Rough figures, taken from calculations and perturbed at random

crystal  symmetry  system  method  binding energy of the complex (C_{O}′′ + N_{O}′ ⇌ (C_{O}–N_{O})′′′, positive = bound) [eV]
polar orthorhombic HfO2  Pca21  complex of a N atom occupying an O lattice site and a C atom occupying an O lattice site (N_{O}–C_{O})  approximate HSE  -0.75